These calculated values have been blurred a little, so none is exact

formula; space group; system; method; remark; result
quartz (SiO2); P3221; B_Si-Cu_i pair; approximate HSE06; the host may rearrange around B_Si–Cu_i(-2); transition level above valence band (0/-2) 6.63 eV
LiTaO3; R3c; +2 state of Mo(i), rhombohedral, unpaired electrons: 2; approximate HSE06; -; energy barrier for diffusion (excluding formation) (in all three dimensions) 1.9 eV